* (110) cadmium germanium diarsenide surface (P4̄m2): ML-r2SCAN+rVV10 vacuum work function 4.78 eV
* SrZn3Sb3 (R-3), (2-1-13) surface: ML-r2SCAN+rVV10 vacuum work function 4.40 eV
* Mg2TiN2 (C2/m), (101) surface: ML-DFT (r2SCAN) vacuum work function 2.92 eV
* (311) Fe₃Pd surface (Fm3̄m): ML-DFT (r2SCAN) vacuum work function 4.14 eV
* Ca3Nb17O30 (P4/mbm), (001) surface: ML-DFT (r2SCAN) vacuum work function 3.95 eV
* (001) Ti₃Be₅Pt₂₅C₂ surface (P4₂/ncm): ML-DFT (r2SCAN) vacuum work function 5.45 eV
* Sm4Sc2O (I4/mmm), (112) surface: ML-r2SCAN+rVV10 vacuum work function 3.27 eV
* ZnTa2Mo (Immm), (103) surface: ML-DFT (r2SCAN) vacuum work function 4.16 eV